Estimates for ideal, clean interfaces

compound, theory, remark, interfacial work of separation [J m-2]
P6222 CrSi2 (10-10)/Fm-3m MgO (100), ML-predicted r²SCAN+rVV10, -, 1.01
Fm-3m YH2 (111)/P4/mbm Hf3Si2 (110), ML-predicted r²SCAN+rVV10, -, 2.39
R-3m CuRhO2 (10-11)/Fm-3m ScN (100), ML-predicted r²SCAN+rVV10, -, 1.77
P63/mmc Be (0001)/Fm-3m HoS (100), ML-predicted r²SCAN+rVV10, -, 1.59
P-6m2 NbN (10-12)/Fm-3m K2PdCl6 (100), ML-predicted r²SCAN+rVV10, this method failed a lab check: work of separation, 2.32
P63/mmc Mo2GaC (10-10)/F-43m AlSb (110), ML-predicted r²SCAN+rVV10, this method failed a lab check: work of separation, 1.07
P63/mmc CuAlO2 (10-10)/Pm-3m RbAu (100), ML-predicted r²SCAN+rVV10, -, 0.74
I4/mcm RbN3 (001)/I213 Hg3S2Cl2 (100), ML-predicted r²SCAN+rVV10, -, 0.4